Estimates, from a fitted model

Columns: ML-estimated band-gap energy [eV]; ML-estimated bulk modulus B [GPa]; ML-estimated mean atomic volume [Å³]; ML-estimated rigidity [GPa]; ML-estimated thermal conductivity κ [W/(m K)]
K2Si3H14: 6.2 10.2 13.0 6.9 2.3
Eu0.6Zn0.4B2S4: 2.6 49.7 18.4 26.5 2.3
Mo0.13Si0.87S1.44Se0.56: 2.0 16.3 25 10.4 3.4
C2/m MoSr2O5: 3.6 69 15.1 35.8 1.9
FeS3: 1.1 79 16.2 67 7.4
Na0.5K0.5AsS2: 2.3 17.6 25 9.7 1.2
KGa2Br7: 4.5 10.3 34 5.3 0.60
LaBe3Sb3: 0.18 65 22 41.0 5.1
Na2Cd3(SeO3)4: 4.8 43.3 14.8 21.0 1.4
Cd0.92Mg0.08Se: 1.9 53 28 15.2 3.4
ZrIn2HgS6: 1.6 52 23 21.8 1.0
Cd0.75Ca0.25Cr2Se4: 1.2 78 22 26.5 2.5
TbSe2: 0.9 80 23 39.0 10
TlTmSe1.2S0.8: 1.6 45.7 27 25.4 1.0
LaMg2H6.86Hg0.14Pd: 1.1 61 10.8 39.2 2.9
Tm0.8Lu0.2AgS2: 2.4 67 22 26.2 0.77